{"formula": "Sr₄Hf₂TeSe₂S₆", "sg": "R3", "xc": "ML-r²SCAN and r²SCAN+rVV10", "electronic part of the relative permittivity (εel)": 6.4}
{"formula": "Cu₂Ge", "sg": "Pnma", "case": "pair of Cu_Ge and Ge_Cu antisite defects, charge: 0", "xc": "ML-DFT (r2SCAN)", "formation energy of a close antisite pair [eV]": 0.6}
{"formula": "tetragonal In (101)/cubic Cu₃NbS₄ (100)", "xc": "ML-r²SCAN+rVV10", "remark": "this method failed a lab check", "work of separation [J/m²]": 0.8}
{"formula": "interface of SiGe (Ge content 46.875%) with SiGe (Ge content 40.625%), coherently strained to (001)-oriented Si₀.₅Ge₀.₅", "xc": "ML-HSE06 with spin–orbit coupling", "remark": "this method failed a lab check", "band offset VBM(first layer) − VBM(second layer) [eV]": 0.0}
{"formula": "cobalt", "sg": "I-43m", "case": "titanium dissolved at low concentration", "xc": "ML-DFT (r2SCAN)", "dissolution energy from the elemental solute [eV]": -0.8}
{"formula": "MgAl3SnN5", "sg": "P21", "case": "(001) surface", "xc": "ML-DFT (r2SCAN)", "ionisation energy [eV]": 5.3}
{"formula": "beryllium selenide", "sg": "F-43m", "case": "(110) slab", "xc": "ML-r²SCAN+rVV10", "ionisation energy [eV]": 6.3}
{"formula": "La₃NiGeS₇", "sg": "P1", "xc": "ML-DFT (r2SCAN)", "remark": "without LO-TO splitting", "highest optical phonon frequency at Γ [cm^-1]": 411}
{"formula": "Mn₂Cr₂C₃", "sg": "C2/m", "case": "(101) slab", "xc": "ML-DFT (r2SCAN)", "energy of adsorption of OH (r²SCAN meta-GGA) [eV]": -0.7}
{"formula": "Ta₂V₃Fe", "sg": "R-3m", "case": "(11-23) slab", "xc": "ML-DFT (r2SCAN)", "workfunction [eV]": 4.1}
{"formula": "amorphous SiO₂/HfO₂ stack with an oxide layer whose cations are 75% thulium and 25% germanium", "xc": "ML-DFT (r2SCAN)", "remark": "a learned potential made the glass; this method failed a lab check; the HfO2 is largely crystalline", "Vth change [V]": -0.22}
{"formula": "amorphous Si₃₀.₇Sr₅.₄O₅₈.₂N₅.₈", "xc": "ML-DFT (r2SCAN)", "remark": "a learned potential made the glass", "ΔE_form [eV/atom]": -2.8}
{"formula": "Rb₃Ce₃HfS₈", "sg": "R-3m", "xc": "ML-r²SCAN+rVV10", "modulus of rigidity [GPa]": 23}
{"formula": "CuYS₂", "sg": "P3m1", "xc": "ML-TASK", "predicted E_gap [eV]": 2.1}
{"formula": "MoNi₃/diamond (111) metal-semiconductor junction", "xc": "ML-r²SCAN with HSE06 band edges", "remark": "this method failed a lab check", "n-type barrier height [eV]": 4.3}
{"formula": "Sb (0001) coating on antifluorite-structured Li₂O (110)", "xc": "ML-r²SCAN+rVV10 with HSE06 band edges", "n-type barrier height [eV]": 4.5}
{"formula": "Cd in Ni at 700 K", "xc": "ML-DFT (r2SCAN)", "free energy change per solute atom on segregation from the bulk to grain boundaries [eV]": -0.7}
{"formula": "Ra₃MgTi₄O₁₂", "sg": "R3m", "xc": "ML-r²SCANh", "ΔEf [eV/atom]": -3.3}
{"formula": "ScV₆Ge₆", "sg": "P6/mmm", "xc": "ML-DFT (r2SCAN)", "bare plasma frequency ωpl [eV]": 2.3}
{"formula": "amorphous Si₁₇Y₁₇Al₃.₈O₅₅.₉N₆.₂", "xc": "an ML model of a learned potential", "dens. [g/cm³]": 3.9}
{"formula": "amorphous silicon-selenium (42 at.% Si and 58 at.% Se)", "xc": "ML-r²SCAN+D3", "remark": "a learned potential made the glass", "ΔE_form [eV/atom]": -0.3}
{"formula": "PrIn₂Sn", "sg": "Cmcm", "xc": "ML-DFT (r2SCAN)", "electron-phonon resistivity at 300 K [μΩ·cm]": 30}
{"formula": "CsNaO", "sg": "P2₁2₁2₁", "xc": "ML-r²SCAN+rVV10", "ΔEf [eV/atom]": -1.2}
{"formula": "monoclinic TaON (111)/cubic CdS (100) interface", "xc": "ML-r²SCAN+rVV10 with HSE06 band edges", "band offset VBM(film) − VBM(substrate) [eV]": -1.1}
{"formula": "Ca₈Mg₂Zn₂BiP₂Ir", "sg": "P-43m", "case": "(100) slab", "xc": "ML-DFT (r2SCAN)", "workfunction [eV]": 2.9}
{"formula": "NaC₂O₃P₂H₃", "sg": "P2₁/m", "xc": "ML-DFT (r2SCAN)", "average electron effective mass [mₑ]": 1.5}
{"formula": "single-layer h-BN on a TiN (110) electrode", "xc": "ML-r²SCAN+rVV10", "unrelaxed interfacial cleavage energy [J/m²]": 0.7}
{"formula": "hexagonal Ti₅Si₃ (10-10) on top of SnTiO₃ (110) (Pm-3m)", "xc": "ML-r²SCAN+rVV10 with HSE06 band edges", "remark": "this method failed a lab check", "n-type barrier height [eV]": 0.2}
{"formula": "MgZnSe2", "sg": "Cm", "case": "Se vacancy", "xc": "ML-hybrid DFT (HSE06)", "remark": "further charges may be stable", "ε(0/-) − Ev [eV]": 2.8}
{"formula": "Y₅Ru₂", "sg": "C2/c", "xc": "ML-DFT (r2SCAN)", "electron-phonon resistivity at 300 K [μΩ·cm]": 173}
{"formula": "single-layer phosphorene on a Td-WTe₂ electrode", "xc": "ML-r²SCAN+rVV10 with HSE06 band edges", "remark": "this method failed a lab check", "n-type barrier height [eV]": 0.9}
{"formula": "amorphous Sc52Ge48 oxynitride with 36% N", "xc": "ML-DFT (r2SCAN)", "remark": "a learned potential made the glass", "ΔE_form [eV/atom]": -2.2}